Wherever a method is named below, the value is a machine-learned estimate of what it would give, not a calculation or measurement. Some random noise has been added.

The binding energy Eb for neutral pair from neutral constituents (isolated defects minus complex) obtained with surrogate HSE06 for an O-on-Ge substitution neighboring F in an interstitial position (O_Ge–F_i) in zinc-blende Si0.5Ge0.5 (an ordered alloy) is 2.35 eV.
For the binding energy (positive if they attract) (between neutral defects) of a nearest-neighbor F(O)–H(O) pair in α-SnO, surrogate HSE06 yields 0.3 eV.
Our surrogate r2SCAN estimate of the interface segregation energy (referenced to the dopant inside the semiconductor, negative if the best interface site attracts it) for a single magnesium atom replacing Si at the plane of contact between V₃Ge and Si(110) (remark: an idealized interface) is -2.4 eV.
Using surrogate r2SCAN, we find that the impurity-modified work of separation for an overlayer of Pb(111) on MoSi₂(001) with nitrogen at a coverage of 1/3 ML at the buried interface (remark: not checked against measurements) is 0.88 J/m2.
The surrogate r2SCAN functional places the energy of segregation (dopant at the optimal interface site minus dopant in the semiconductor) for a substitutional nitrogen atom at the buried interface of HfH₂-covered Si(100) (remark: an idealized interface) at -2.6 eV.
Property: minimum segregation energy (interface minus semiconductor interior, at the most favourable site); system: an extra gold atom between lattice sites sitting between the amorphous Ba₀.₈La₀.₂O₁.₁ film and the Si(100) surface (remark: an idealized interface; a learned potential made the glass); surrogate r2SCAN value: about -2.5 eV.
